Estimated by a model fitted to DFT

ML-HSE06 hybrid DFT predicts that the Zn_Al–Crᵢ complex in α-aluminium oxide in R3̄c has an association energy (energy cost of separating the pair) for (Zn_Al-Crᵢ)⁺³ formed from Zn_Al⁰ + Crᵢ⁺³ of 0.91 eV.

surrogate HSE06 hybrid DFT gives the Al_Ga–Si_O complex in monoclinic gallia an association energy (energy cost of separating the pair) for (Al_Ga-Si_O)⁻¹ formed from Al_Ga⁰ + Si_O⁻¹ of -0.3 eV.

ML-predicted HSE06 hybrid DFT predicts that the B_Si–Nᵢ complex in alpha-quartz silicon dioxide has an association energy (energy cost of separating the pair) for neutral pair from neutral constituents of 3.47 eV.

ML-predicted HSE06 hybrid DFT predicts that the Ti_Ge–Naᵢ complex in alpha-quartz germanium oxide has an association energy (energy cost of separating the pair) for Fermi energy at mid-gap of 0.15 eV.

ML-estimated HSE06 hybrid DFT predicts that the As_Si–P_Si complex in β-trisilicon tetranitride has an association energy (energy cost of separating the pair) for neutral pair from neutral constituents of 2.94 eV.

ML-HSE06 hybrid DFT predicts that the C_As–Mn_Ga complex in cubic gallium(III) arsenide has an association energy (energy cost of separating the pair) for (C_As-Mn_Ga)⁻¹ formed from C_As⁻¹ + Mn_Ga⁰ of 0.05 eV.

ML-estimated HSE06 hybrid DFT predicts that the Cuᵢ–Siᵢ complex in diamond cubic elemental silicon has an association energy (energy cost of separating the pair) for (Cuᵢ-Siᵢ)⁺¹ formed from Cuᵢ⁺¹ + Siᵢ⁰ of 0.86 eV.

surrogate HSE06 hybrid DFT gives a vacancy of O next to interstitial Ni in monoclinic ZrO2 in P21/c an association energy (energy cost of separating the pair) for (V_O-Niᵢ)⁻¹ formed from V_O⁻¹ + Niᵢ⁰ of 1.27 eV.

ML-estimated HSE06 hybrid DFT predicts that the Be_Si–In_Si complex in zircon-type ZrSiO₄ has an association energy (energy cost of separating the pair) for (Be_Si-In_Si)⁻³ formed from Be_Si⁻² + In_Si⁻¹ of -0.56 eV.

ML-predicted HSE06 hybrid DFT predicts that the La_Hf–W_Zr complex in hafnium zirconate in Pc (ordered mixed crystal) has an association energy (energy cost of separating the pair) for (La_Hf-W_Zr)⁺² formed from La_Hf⁰ + W_Zr⁺² of 0.3 eV.

ML-predicted HSE06 hybrid DFT predicts that the Al_Zn–Be_In complex in indium gallium zinc oxide in P2/m (ordered mixed crystal) has an association energy (energy cost of separating the pair) for (Al_Zn-Be_In)⁰ formed from Al_Zn⁺¹ + Be_In⁻¹ of 0.41 eV.

surrogate HSE06 hybrid DFT gives the Se_O–Sn_Mg complex in rock-salt magnesia an association energy (energy cost of separating the pair) for (Se_O-Sn_Mg)⁰ formed from Se_O⁰ + Sn_Mg⁰ of 0.45 eV.

ML-HSE06 hybrid DFT gives the Nb_B–Si_B complex in cubic boron nitride an association energy (energy cost of separating the pair) for neutral pair from neutral constituents of 1.65 eV.

ML-predicted HSE06 hybrid DFT gives Mg on Ga's site next to interstitial H in wurtzite GaN in P63mc an association energy (energy cost of separating the pair) for neutral pair from neutral constituents of 4.18 eV.

ML-estimated HSE06 hybrid DFT gives the Al_Hf–Kᵢ complex in monoclinic hafnium dioxide in P2₁/c an association energy (energy cost of separating the pair) for neutral pair from neutral constituents of 5.78 eV.

ML-HSE06 hybrid DFT predicts that the Feᵢ–Nᵢ complex in diamond-cubic germanium has an association energy (energy cost of separating the pair) for (Feᵢ-Nᵢ)⁰ formed from Feᵢ⁰ + Nᵢ⁰ of 1.15 eV.

ML-estimated HSE06 hybrid DFT predicts that the In_Si–Niᵢ complex in zinc-blende SiGe (ordered mixed crystal) has an association energy (energy cost of separating the pair) for (In_Si-Niᵢ)⁺¹ formed from In_Si⁻¹ + Niᵢ⁺¹ + h⁺ of 0.49 eV.

ML-estimated HSE06 hybrid DFT predicts that the S_Sb–Si_Sb complex in gallium(III) antimonide-I has an association energy (energy cost of separating the pair) for neutral pair from neutral constituents of 0.94 eV.

estimated HSE06 hybrid DFT gives the La_W–Te_S complex in 2H-tungsten disulphide in P6₃/mmc an association energy (energy cost of separating the pair) for (La_W-Te_S)⁻¹ formed from La_W⁻¹ + Te_S⁰ of 0.02 eV.